Estimates, from a fitted model

ML-estimated refraction index:
Ba$_2$GeO$_4$ is 1.84
Ca$_{1.03}$Mn$_{0.84}$Zn$_{0.1092}$Fe$_{0.015}$Co$_{0.0058}$C$_2$O$_6$ is 1.69
K$_2$S$_4$Cr$_2$HgSe is 2.74
Ca2MgV2(I2O5)2 is 2.04
Ba$_2$NiBr$_2$Cu$_{1.95}$Gd$_{0.08}$Bi$_{1.92}$ is 2.79
Cs2NaYbBr6 is 1.69
Zn$_{0.2}$Co$_{0.2}$Mg$_{0.2}$Cu$_{0.2}$Ni$_{0.2}$Ge$_{0.05}$O$_{0.95}$ is 2.17
O$_9$Sc$_2$Sm$_4$ is 2.04
SOF$_2$ is 1.39
Ti$_{0.93}$Y$_{0.07}$O$_{1.9}$ is 2.48
Ag$_2$PbBr$_6$ (Fm$\bar{3}$m) is 2.32
Rb6Mg2C4SeO16 is 1.57
CaTi2Fe2O8 is 2.37
Ag2BeF4 is 1.56
Cs$_3$IrC$_6$N$_6$ (Pbcn) is 1.60
Sn0.552Mg0.273Sr0.175F1.7Cl0.3 is 1.70
Ba$_{0.224}$Sr$_{0.33}$Ca$_{0.35}$Eu$_{0.096}$F$_2$ is 1.43
Cs$_2$CoF$_4$ is 1.47
KFeGe$_3$O$_8$ is 1.74
Sr0.7Ba0.3O is 1.89
Cu$_4$O$_8$SiW is 2.16
Ba$_3$Hf$_3$Si$_9$TeO$_{29}$ is 1.68
NaDy(SiO$_3$)$_2$ is 1.66
C$_{2.84}$Zr$_{0.16}$N$_4$ is 1.80
K$_2$CaSiO$_4$ is 1.60
N$_{1.92}$C$_{0.08}$H$_8$TeCl$_6$ is 1.80
Zn0.79Cd2.21As2 is 3.75
KCdBr$_3$ is 1.82
Ca2PrVO6 is 1.96
CaPd$_2$O$_3$ is 2.89
Sr2PrFe3O8 is 2.26
Na$_{0.98}$K$_{0.02}$NO$_3$ is 1.53